Rb2Ge8O17 (room temperature) — ML-estimated melting point: 1700 K
Ni5Ba (room temperature) — ML-estimated melting point: 1400 K